{"formula": "P42/nmc ZrO2(101)/I4/mmm NbGa3(101), coincidence cell 3", "xc": "ML-r2SCAN+rVV10", "remark": "this method failed a lab check", "ideal work of separation [J/m²]": 1.45}
{"formula": "actinium gadolinium oxide (Ac3GdO6)", "sg": "Cccm, no. 66", "xc": "ML-r2SCAN", "K0 [GPa]": 109}
{"formula": "P3121 Te(10-10)/Fm-3m Cu(111)", "xc": "ML-r2SCAN+rVV10", "remark": "this method failed a lab check", "ideal work of separation [J/m²]": 1.42}
{"formula": "Pm-3m RuAl(110)/P3121 BeF2(10-11)", "xc": "ML-r2SCAN+rVV10", "remark": "this method failed a lab check", "ideal work of separation [J/m²]": 0.57}
{"formula": "Y6Sb2PSe3", "sg": "C2/m, no. 12", "xc": "ML-r2SCAN", "estimated band-gap energy [eV]": 0.00}
{"formula": "junction between KxAg1−xNbO3 (x = 0.5) and KTaxSb1−xO3 (x = 0.5), pseudomorphic on KTa0.5Sb0.5O3(001)", "xc": "an ML model of a dielectric-dependent hybrid + spin-orbit coupling", "remark": "this method failed a lab check", "conduction-band offset (KTa0.5Sb0.5O3 minus K0.5Ag0.5NbO3) [eV]": 1.49}
{"formula": "manganese titanium molybdenum oxide (MnTiMoO6)", "sg": "P42nm, no. 102", "xc": "ML-r2SCAN+U", "K0 [GPa]": 210}
{"formula": "gallium germanide (Ga3Ge2)", "sg": "P6222, no. 180", "xc": "ML-optB86b-vdW", "ΔEf [eV per atom]": 0.10}
{"formula": "I4/mcm Co2B(101)/Pm-3m SrTiO3(100)", "xc": "ML-r2SCAN+rVV10", "remark": "this method failed a lab check", "ideal work of separation [J/m²]": 1.98}
{"formula": "Sc4O4TeS2", "sg": "Amm2, no. 38", "xc": "ML-r2SCAN", "ion-clamped dielectric constant": 8.3}
{"formula": "niobium oxide (Nb2O5)", "sg": "Pnma, no. 62", "case": "V(O) defect, optimal growth conditions for forming the defect", "xc": "ML-r2SCAN with HSE06 band edges", "remark": "further charges may be stable", "ΔHf (EF = E_VBM + Eg/2) [eV]": -1.02}
{"formula": "Mg7FeSi4O16", "sg": "P-1, no. 2", "xc": "ML-HSE06", "ion-clamped dielectric constant": 2.80}